# Machine-learning estimates for real and hypothetical materials (not calculations)

[ML-r2SCAN with HSE06 band edges] Ca3Al2P4 (space group C2/c), Hf substitutional on Al (remark: further charges may be stable): (-/0) thermodynamic transition level above the valence band edge = 1.9 eV
[ML-r2SCAN with HSE06 band edges] Mg2TaN3 (space group C2/m), C on N's site (remark: further charges may be stable): (-/0) thermodynamic transition level above the valence band edge = 0.4 eV